Ba2Zn4Hg3Te9 in I4/m by ML-r2SCAN -> phonon contribution to the static permittivity 9.7
NaAlP2O7 in P2_1 by ML-r2SCAN -> phonon contribution to the static permittivity 4.31
Cr3B7O13Cl in F-43c by ML-r2SCAN+U and HSE06 -> phonon contribution to the static permittivity 9.2
SiP2 in Pbam by ML-r2SCAN and r2SCAN+rVV10 -> phonon contribution to the static permittivity 0.72
Cs2ReF6 in P-3m1 by ML-r2SCAN and HSE06 -> phonon contribution to the static permittivity 3.72
K2CrF6 in Fm-3m by ML-r2SCAN+U and HSE06 -> phonon contribution to the static permittivity 3.31
La2MnFeO6 in P-6m2 by ML-r2SCAN+U and HSE06 -> phonon contribution to the static permittivity 27.0
Cu2AgF9 in P2_1 by ML-r2SCAN+U and PBEsol+U -> phonon contribution to the static permittivity 2.42